# Approximate values from a learned model for materials that may not exist (not calculations)

With ML-DFT-r2SCAN, we obtain for RbUO3Br (P2_1/m, monoclinic) (300 K) an isochoric heat capacity Cv of 1.6 MJ/(m³ K).
Calculations on La3MoO7 (Cmcm) (at 300 K) with ML-r2SCAN+U yield an isochoric heat capacity Cv of 2.3 MJ/(m³ K).
Calculations on Cs3Ca4PaAl2Ag2O12 (P2_1/m, monoclinic) (300 K) with ML-DFT-r2SCAN yield an isochoric heat capacity Cv of 2.0 MJ/(m³ K).
With ML-DFT-r2SCAN, we obtain for Mo2PO8 (P2_12_12_1, orthorhombic) (300 K) an isochoric heat capacity Cv of 2.1 MJ/(m³ K).
With ML-r2SCAN+rVV10, we obtain for ZrGeSeS3 (Pmn2_1, orthorhombic) (300 K) an isochoric heat capacity Cv of 1.6 MJ/(m³ K).
With ML-DFT-r2SCAN, we obtain for Rb3La2YO6 (R-3m, rhombohedral) (300 K) an isochoric heat capacity Cv of 2.0 MJ/(m³ K).
Calculations on Ba2MnTeS2 (Pnma, orthorhombic) (300 K) with ML-r2SCAN+rVV10 yield an isochoric heat capacity Cv of 1.3 MJ/(m³ K).
With ML-r2SCAN+rVV10, we obtain for MgCd7S8 (F-43m) (at 300 K) an isochoric heat capacity Cv of 1.5 MJ/(m³ K).
With ML-DFT-r2SCAN, we obtain for Mg3AlCr8S16 (R3m, rhombohedral) (300 K) an isochoric heat capacity Cv of 2.0 MJ/(m³ K).
With ML-DFT-r2SCAN, we obtain for BaMgSnTeO6 (Cmce, orthorhombic) (300 K) an isochoric heat capacity Cv of 2.3 MJ/(m³ K).
With ML-r2SCAN+rVV10, we obtain for BaThP2Se8 (P4_2/mbc, tetragonal) (300 K) an isochoric heat capacity Cv of 1.3 MJ/(m³ K).
With ML-r2SCAN+rVV10, we obtain for Ba2AlSbS5 (Pnma, orthorhombic) (300 K) an isochoric heat capacity Cv of 1.4 MJ/(m³ K).
With ML-r2SCAN+U, we obtain for ThV2O6 (C2/m, monoclinic) (300 K) an isochoric heat capacity Cv of 2.3 MJ/(m³ K).
With ML-DFT-r2SCAN, we obtain for Pb2P2O7 (P-1) (at 300 K) an isochoric heat capacity Cv of 2.0 MJ/(m³ K).
With ML-DFT-r2SCAN, we obtain for CaZr4(AsO4)6 (P-1, triclinic) (300 K) an isochoric heat capacity Cv of 2.0 MJ/(m³ K).
Calculations on BeSnAsP (I2_12_12_1, orthorhombic) (300 K) with ML-DFT-r2SCAN yield an isochoric heat capacity Cv of 1.7 MJ/(m³ K).
With ML-r2SCAN+rVV10, we obtain for Ca4SbAsO (I4mm, tetragonal) (300 K) an isochoric heat capacity Cv of 1.6 MJ/(m³ K).
Calculations on SrMg2Tl2SiAs4 (I-42d) (at 300 K) with ML-r2SCAN+rVV10 yield an isochoric heat capacity Cv of 1.5 MJ/(m³ K).
Calculations on ScAl3I15 (P6_122, hexagonal) (300 K) with ML-r2SCAN+rVV10 yield an isochoric heat capacity Cv of 1.0 MJ/(m³ K).
With ML-DFT-r2SCAN, we obtain for Sc4Ti4Si3O18 (Pnnm, orthorhombic) (300 K) an isochoric heat capacity Cv of 2.5 MJ/(m³ K).
With ML-r2SCAN+U, we obtain for Ca3Ni3Se4O2 (Pmmn, orthorhombic) (300 K) an isochoric heat capacity Cv of 2.1 MJ/(m³ K).
Calculations on Y2Mn2O7 (Fd-3m) (at 300 K) with ML-r2SCAN+U yield an isochoric heat capacity Cv of 2.8 MJ/(m³ K).
Calculations on Ba5Cl2O9I2 (P6_3/mmc, hexagonal) (300 K) with ML-DFT-r2SCAN yield an isochoric heat capacity Cv of 1.6 MJ/(m³ K).
With ML-DFT-r2SCAN, we obtain for Gd2BiO3N (I4mm, tetragonal) (300 K) an isochoric heat capacity Cv of 2.2 MJ/(m³ K).